These calculated values have been blurred a little, so none is exact.

In this work, the ΔE$_{c}$ (WSe$_{2}$ relative to InGaO$_{3}$) for P63/mmc WSe2(0001) on P63/mmc InGaO3(0001) at the approximate r2SCAN+rVV10 with HSE06 band edges level is 0.7 eV.
Approximate r2SCAN+rVV10 predicts the rigid work of separation for the Pt(110)/monolayer antimonene junction (remark: the sheet didn't stay whole) to be about 3.67 J/m^2.
The pairing energy for (B$_{\mathrm{C}}$-F$_{\mathrm{i}}$)$^{•}$ from B$_{\mathrm{C}}^{×}$ + F$_{\mathrm{i}}^{•}$ (positive means attraction) for the B$_{\mathrm{C}}$–F$_{\mathrm{i}}$ complex in 4H-silicon carbide (P6$_{3}$mc), according to approximate DFT-HSE06, is about 2.10 eV.
In the approximate DFT-r2SCAN description of Li as an interstitial at the interface of Si on Si0.75Ge0.25(001) (1.66×10¹⁴ per cm²) (remark: the alloy is an ordered stand-in), the bulk-to-interface segregation energy ΔE$_{seg}$ (Si$_{0.75}$Ge$_{0.25}$ bulk reference) is 0.07 eV.
For reference, the approximate DFT-r2SCAN minimum energy found with respect to the nearest pair for charge +1 and defect–defect distance 4.04 Å for the F$_{\mathrm{O}}$–Ti$_{\mathrm{Hf}}$ complex in zircon-type hafnium orthosilicate is 0.14 eV.
